Output of a DFT surrogate for possibly hypothetical materials:

ML-r2SCAN with HSE06 band edges predicts that the point defect P<sub>Al</sub> in hexagonal AlPO<sub>4</sub> (P-6m2, No. 187) (growth conditions giving the lowest defect formation energy) (remark: further charges may be stable) has a defect formation energy at mid-gap of 1.78 eV.
ML-r2SCAN+rVV10 with HSE06 band edges gives the point defect Si<sub>P</sub> in monoclinic Sr<sub>2</sub>ZnBiP (P2<sub>1</sub>/m, No. 11) (growth conditions giving the lowest defect formation energy) (remark: further charges may be stable) a defect formation energy at mid-gap of 1.18 eV.
ML-r2SCAN+rVV10 with HSE06 band edges gives the point defect F<sub>Te</sub> in rhombohedral ordered Sn<sub>0.125</sub>Ge<sub>0.875</sub>Te (R3m, No. 160) (growth conditions giving the lowest defect formation energy) (remark: further charges may be stable) a defect formation energy at mid-gap of 1.62 eV.
ML-r2SCAN with HSE06 band edges gives the point defect H<sub>i</sub> in tetragonal SrTe<sub>3</sub>O<sub>8</sub> (P4<sub>2</sub>/m, No. 84) (growth conditions giving the lowest defect formation energy) (remark: further charges may be stable) a defect formation energy at mid-gap of 0.52 eV.
ML-r2SCAN with HSE06 band edges predicts that the point defect H<sub>i</sub> in cubic RuSi (P2<sub>1</sub>3, No. 198) (growth conditions giving the lowest defect formation energy) (remark: further charges may be stable) has a defect formation energy at mid-gap of 1.54 eV.
an ML model of the study of a defect (r2SCAN+rVV10, against HSE06's band edges, with one trapped carrier's self-interaction removed) gives Al on Mg's site in Mg2Cd3Se5 (I-4m2) (remark: further charges may be stable) a ΔE<sub>f</sub> of the defect at midgap under optimal growth conditions for its formation of -0.57 eV.
ML-r2SCAN with HSE06 band edges predicts that Sr vacancy in SrLiAs (P63/mmc) (in the growth that favours it most) (remark: further charges may be stable) has a defect formation energy at mid-gap of 1.17 eV.
ML-r2SCAN+rVV10 with HSE06 band edges gives the point defect Si<sub>P</sub> in cubic InP (F-43m, No. 216) (growth conditions giving the lowest defect formation energy) (remark: further charges may be stable) a defect formation energy at mid-gap of 1.00 eV.
ML-r2SCAN with HSE06 band edges predicts that the point defect Si<sub>Ge</sub> in monoclinic Ge<sub>2</sub>SiSe<sub>3</sub> (Cc, No. 9) (growth conditions giving the lowest defect formation energy) (remark: further charges may be stable) has a defect formation energy at mid-gap of 1.15 eV.
an ML model of the study of a defect (r2SCAN, against HSE06's band edges) gives the point defect Li<sub>Zn</sub> in sphalerite ZnTe (remark: further charges may be stable) a ΔE<sub>f</sub> of the defect at midgap under optimal growth conditions for its formation of -0.22 eV.
an ML model of the study of a defect (r2SCAN, against HSE06's band edges) gives interstitial Ca in GaAlP2 (P-4m2) (remark: further charges may be stable) a ΔE<sub>f</sub> of the defect at midgap under optimal growth conditions for its formation of 3.20 eV.
ML-r2SCAN+rVV10 with HSE06 band edges gives the point defect Si<sub>Al</sub> in tetragonal AgCuAl<sub>2</sub>Te<sub>4</sub> (I-4, No. 82) (growth conditions giving the lowest defect formation energy) (remark: further charges may be stable) a defect formation energy at mid-gap of 0.96 eV.
ML-r2SCAN+rVV10 with HSE06 band edges gives Pd on O's site in TeMo2O8 (C2/m) (in the growth that favours it most) (remark: further charges may be stable) a defect formation energy at mid-gap of 2.30 eV.
ML-r2SCAN with HSE06 band edges gives the point defect Be<sub>Al</sub> in rhombohedral YAl<sub>3</sub>(BO<sub>3</sub>)<sub>4</sub> (R32, No. 155) (growth conditions giving the lowest defect formation energy) (remark: further charges may be stable) a defect formation energy at mid-gap of 0.64 eV.
an ML model of the study of a defect (r2SCAN, against HSE06's band edges) gives the point defect Na<sub>i</sub> in monoclinic ScTaO<sub>4</sub> (P2/c, No. 13) (remark: further charges may be stable) a ΔE<sub>f</sub> of the defect at midgap under optimal growth conditions for its formation of 0.97 eV.
ML-r2SCAN+rVV10 with HSE06 band edges predicts that the point defect S<sub>Ca</sub> in monoclinic CaMoS<sub>4</sub> (C2/m, No. 12) (growth conditions giving the lowest defect formation energy) (remark: further charges may be stable) has a defect formation energy at mid-gap of 1.09 eV.